Neither calculated nor measured, every value below is a machine-learned model's estimate of what the named method would find. Some random noise has been added.

The binding energy (cost of moving the two defects far apart, all species neutral) for monolayer WS2 with a single Ge atom replacing W sitting right next to F on the S sublattice, according to ML-HSE06, is about 2.4 eV.
Applied to a complex of C at a site normally held by As and Au on the Al sublattice at nearest-neighbour separation in AlAs (F-43m), ML-HSE06 gives the defect binding energy (pair and separate parts all uncharged, positive means bound) as 0.0 eV.
Density functional theory with ML-HSE06 puts the pair binding energy (energy of the isolated neutral defects minus that of the neutral pair) for the nearest-neighbour pair of a single O vacancy and an extra Cl atom between lattice sites in cuprite Cu2O at 1.80 eV.
Result for a complex of the Br_O substitutional defect and the Nb_i defect at nearest-neighbour separation in β-Ga2O3, ML-HSE06 level, association energy (energy released on pairing, with all species neutral): about -1.8 eV.
ML-HSE06 pairwise binding energy for the first-neighbour pair formed by a single Te atom replacing O and Si occupying one O site in monoclinic HfO2 (remark: all defects neutral): 1.2 eV.
What does ML-HSE06 give for the binding energy (drop in energy from two distant neutral defects to one neutral pair) of a pair of adjacent defects in HfZrO4 (Pc) comprising a vacancy left by a missing Zr atom and B at a site normally held by Hf? -0.25 eV.
This section concerns a pair of adjacent defects in In0.5Ga0.5As, with In and Ga in alternate (001) planes (the real alloy is mostly random) comprising the Mn_i defect and an interstitial Ru atom, whose binding energy (drop in energy from two distant neutral defects to one neutral pair) in ML-HSE06 is about 2.04 eV.
The short answer is that the ML-HSE06 pair dissociation energy (energy needed to split the neutral pair into isolated neutral defects) for a complex of one Cl atom in place of a host O atom and the V_Be defect at nearest-neighbour separation in wurtzite BeO is 8.1 eV.
In ML-HSE06, the defect-pair binding energy (all species neutral, positive for attraction) associated with the nearest-neighbour configuration of Sb on the Zn sublattice and one Co atom in an interstitial position in crystalline InGaZnO4, with Ga and Zn ordered in rows is -0.04 eV.
Estimated neutral complex binding energy for a vacancy on the B sublattice and Bi on the B sublattice on neighbouring sites in cubic BN (ML-HSE06): 6.3 eV.
Here the binding energy (cost of moving the two defects far apart, all species neutral) for Bi substituting for S in the first coordination shell of one Si atom in place of a host S atom in zinc-blende ZnS is given by ML-HSE06 as 1.6 eV.
For the neutral-pair binding energy (positive when the pair is more stable than its separate neutral parts) of Pt at an interstitial site as a nearest neighbour of As at a site normally held by Ce in CeO2, ML-HSE06 yields about 3.63 eV.
Result for Bi occupying one O site in the first coordination shell of an interstitial B atom in MgO, ML-HSE06 level, binding energy (cost of moving the two defects far apart, all species neutral): 5.2 eV.
Applied to one Na atom in place of a host Mo atom in the first coordination shell of an extra Nb atom on the monolayer in monolayer MoS2, ML-HSE06 gives the pairing energy (isolated neutral defects minus neutral pair, positive if bound) as 7.26 eV.
The table lists the ML-HSE06 pairing energy (isolated neutral defects minus neutral pair, positive if bound) for Bi at a site normally held by O paired with the La_Zn substitutional defect at nearest-neighbour distance in ZnO (P63mc) as about 0.3 eV.
The ML-HSE06 data give the defect binding energy (pair and separate parts all uncharged, positive means bound) for a single N interstitial in the first coordination shell of Zr on the Ga sublattice in zinc-blende GaP as 3.0 eV.
Within the ML-HSE06 approximation, the pair dissociation energy (energy needed to split the neutral pair into isolated neutral defects) for one Zn atom in an interstitial position as a nearest neighbour of one B atom in an interstitial position in zinc-blende ZnS takes the value about 1.6 eV.
